Learned estimates of DFT results for real and hypothetical materials (not simulated directly):

- Fm-3m Cs2TeCl6(110) on Cmcm CaPtO3(110): ML-r²SCAN+rVV10 with HSE06 band edges valence band step from the substrate to the film -1.06 eV
- CdTeS3 (R3c): ML-r²SCAN+rVV10 total (electronic + ionic) dielectric constant 22.9
- AlGaN2 (000-1) contacted by Hf5Si3: ML-r²SCAN interface energy per unit area 0.31 J m⁻²
- trigonal KNa2Sc(PO4)2 (P-3m1): ML-r²SCAN high-frequency dielectric constant ε∞ 2.68
- monoclinic Mg7Zn16GeS24 (Pm), Ge antisite on the Mg site (GeMg): ML-HSE (remark: further charges may be stable) acceptor ionization energy (0/-1) 2.39 eV
- monoclinic V2Cr2Se3 (C2/m), (111) surface plane: ML-r²SCAN work function φ 4.05 eV
- cubic TiV3 (Fm-3m): ML-r²SCAN ρ(300 K) 51 μΩ cm
- monoclinic Na2Sr3USe6 (C2/m): ML-r²SCAN+rVV10 CBM effective mass 10.3 m_0